# Values estimated by a neural network (not first-principles results)

ML-r2SCAN predicts that amorphous germanium-silicon-tellurium-selenium (33 at.% Ge, 23 at.% Si, 14 at.% Te and 30 at.% Se) (remark: a learned potential made the glass) has an εs of 15.0.
ML-HSEsol gives Au2 Hg3 I6 Na2 S2 (P1̄) (remark: without LO-TO splitting) a maximum zone-center phonon frequency (no LO-TO splitting) of 353 cm-1.
ML-r2SCAN predicts that Be₃Ru on an a-HfSiO₄ substrate (remark: a learned potential made the glass; this method failed a lab check) has an effective work function (EWF) of 3.99 eV.
ML-HSE06 gives amorphous Ge12Ga10Se47S31 (remark: a learned potential made the glass) a predicted electronic gap not counting tail states of 2.22 eV.
ML-r2SCAN+rVV10 with HSE06 band edges gives BaPd(010) [Cmcm]/Ba₂SnO₄(001) [I4/mmm] (remark: this method failed a lab check) an electron injection barrier of 0.54 eV.
ML-r2SCAN predicts that a pair of Mn_Pd and Pd_Mn antisite defects in Mn7 Pd9 (I4/mmm) (charge: 0) has an energy required to interchange two atoms on nearby lattice sites of 0.28 eV.
ML-r2SCAN predicts that Bi2 Mg1 O4 (P4₂/mbc) has an electronic dielectric constant of 4.52.
ML-r2SCAN with HSE06 band edges gives substitutional Al on the Be site in Be1 Cd1 Se2 (Pna2₁) (remark: further charges may be stable) a (0/+) CTL above the VBM of 2.81 eV.
ML-revTPSS predicts that Ti3SbTe3P2 (P-3m1) has a shear elastic modulus of 26.5 GPa.
ML-r2SCAN predicts that H2 Rh7 Sc3 (P6₃/mmc) has a shear elastic modulus of 77 GPa.
ML-r2SCAN+U predicts that the (101̄) facet of B1 In1 O3 (C2/c) has an ionisation energy of 7.12 eV.
ML-r2SCAN gives the (0001) surface of Ge3Sb2O9 (P63/m) an ionisation energy of 5.69 eV.
ML-r2SCAN+U predicts that Rb5LiNiSi2O8 (C2/c) (at 300 K) has a lattice thermal conductivity without isotope scattering of 0.84 W m⁻¹ K⁻¹.
ML-r2SCAN with HSE06 band edges predicts that VP on 6H-SiC(000-1) (remark: this method failed a lab check) has an electron injection barrier of 0.71 eV.
ML-r2SCAN+rVV10 gives the (111) facet of Ag2 Bi1 In1 Sr2 (Pmmn) a surface energy γ of 0.77 J m⁻².
ML-r2SCAN+rVV10 gives Ca2 Gd2 Sr2 Te7 (P6₃/mmc) an enthalpy of formation of -1.80 eV per atom.